Compound; Space group; System; Functional; Remark; Result
Al2AsS4; P4/nnc; -; ML-DFT-r2SCAN; -; effective mass of a hole (m*h) 2.5 m₀
Be₄OSe₂S; No. 25; -; ML-DFT-r2SCAN; -; ε_elec from r2SCAN 5.0
La4NiGa12; Im-3m; (111) surface; an ML model of the study of adsorption in HSE06+D4 (starting from r²SCAN's structures); -; OH adsorption energy (HSE06+D4) -1.3 eV
CsIn₅Se₈ (cesium indium selenide); No. 5; -; ML-r²SCAN+rVV10; -; predicted E_gap 1.4 eV
Ta₃NbMo₂C₂N₄; No. 38; -; ML-DFT-r2SCAN; -; formation enthalpy -0.9 eV per atom
Ca₃ReF₈ (calcium rhenium fluoride); No. 121; -; ML-DFT-HSE06; -; predicted E_gap 3.8 eV
Ag2In2Se3S; P-1; -; ML-DFT-r2SCAN; -; optical dielectric constant 7.6
two-layer MnBi₂Se₄ slab; -; -; ML-r²SCAN+rVV10; this method failed a lab check; W_sep 0.30 J/m^2
Pd₃Bi₂Se₂ (palladium bismuth selenide); No. 199; (1 0 0) facet; ML-RPBE; -; ΔE_O (RPBE) 1.5 eV
Rb₃Sr₂NpS₆ (rubidium strontium neptunium sulfide); No. 12; -; ML-DFT-HSE06; -; predicted E_gap 1.9 eV
interface of GaAsP (31.25% P) with InAlP (50% In), strained to Al₀.₅Ga₀.₅P (001); -; -; ML-HSE06 + SOC; this method failed a lab check; valence band lineup (GaAs₀.₆₈₇₅P₀.₃₁₂₅ measured from In₀.₅Al₀.₅P) 0.6 eV
TiMoCo₄Si₂ (titanium molybdenum cobalt silicide); No. 193; -; ML-DFT-r2SCAN; -; intraband plasma frequency 2.5 eV
largely disordered ReTl on amorphous HfO2 with 4.5 O/nm² between them; -; -; ML-DFT-r2SCAN; a learned potential made the glass; unrelaxed W_sep 1.7 J/m^2
Ba7AuZn8O16; Pmn21; -; ML-r²SCANh; -; predicted E_gap 1.6 eV
Au(Zr) alloy at 550 K; -; -; ML-DFT-r2SCAN; -; grain boundary segregation free energy -0.2 eV
TbPd₂Si (terbium palladium silicide); No. 62; (1 0 0) facet; ML-DFT-r2SCAN; -; electron work function 2.8 eV
Pd2Mg3; Cmcm; (001) surface; ML-DFT-r2SCAN; -; adsorption energy of OH calculated with the r²SCAN functional -1.6 eV
iridium(001) on yttrium orthoaluminate (010) (orthorhombic perovskite structure); -; -; ML-r²SCAN+rVV10 with HSE06 band edges; -; n-type barrier height 4.3 eV
LiGeBr₃; No. 161; -; ML-r²SCAN+rVV10; -; formation enthalpy -1.0 eV per atom
BaHf(PO₄)₂; No. 147; -; ML-DFT-r2SCAN; -; me* 1.8 m₀
PdCu on top of indium phosphide (110); -; -; ML-DFT-r2SCAN; -; interface energy per unit area -0.1 J/m^2
P6/mmm NdGa₂(0001) on I4/mcm KAlTe₂(100); -; -; ML-r²SCAN+rVV10 with HSE06 band edges; "this method failed a lab check; 4f levels left out"; n-type barrier height 0.3 eV
Pbca PdS2(001) on P42/mnm TiO2(100); -; -; ML-r²SCAN+rVV10 with HSE06 band edges; -; valence band lineup (PdS₂ measured from TiO₂) 2.6 eV
HoNbMoO₆ (holmium niobium molybdenum oxide); No. 46; (2 1 0) facet, from the bulk band edges; ML-DFT-r2SCAN; 4f levels left out; valence band maximum below the vacuum level 5.3 eV